ML-r2SCAN gives the (11-23) Li2NaIn2AlTe6 surface (R3, no. 146) an IP of 5.37 eV.
ML-r2SCAN gives the (10-2) surface of VO(AsO4)·2H2O (Pc) an IP of 7.84 eV.
ML-r²SCAN+rVV10 gives the (010) Gd2Cu2Si3TeO10 surface (C2221, no. 20) an IP of 5.81 eV.
ML-r²SCAN+D4 gives the (100) C6H13NO3 surface (C2/c, no. 15) an IP of 5.37 eV.
ML-r²SCAN+rVV10 gives the (1-10) Al6Ge5As6Se12S2 surface (P1, no. 1) an IP of 5.43 eV.
ML-r2SCAN gives the (100) TlCu7Ge8O8N8 surface (Cm, no. 8) an IP of 4.93 eV.
ML-r²SCAN+rVV10 predicts that the (331) CaS surface (Fm-3m, no. 225) has an IP of 4.99 eV.
ML-r²SCAN+rVV10 predicts that the (110) MoIn26MnP26 surface (F-43m, no. 216) has an IP of 5.08 eV.
ML-r2SCAN gives the (010) CsNaMgO2 surface (C2/c, no. 15) an IP of 2.42 eV.
ML-r2SCAN gives the (100) NiCdBe(SeO4)F4 surface (I-4m2, no. 119) an IP of 8.07 eV.
ML-r²SCAN+rVV10 gives the (111) surface of Pb2PoTe (Fd-3m) an IP of 4.49 eV.
ML-r2SCAN predicts that the (001) Y11Ga20AlO48 surface (C2, no. 5) has an IP of 6.18 eV.
ML-r²SCAN+rVV10 gives the (010) NaAcSiSe4 surface (P21/m, no. 11) an IP of 5.71 eV.
ML-r2SCAN predicts that the (20-1) KAgPr2V2O8 surface (C2/c, no. 15) (remark: 4f levels left out) has an IP of 3.39 eV.
ML-r2SCAN gives the (100) surface of Ge3WN6 (P21/m) an IP of 5.98 eV.
ML-r²SCAN+rVV10 gives the (010) Zn2InAsTe2 surface (Imm2, no. 44) an IP of 5.22 eV.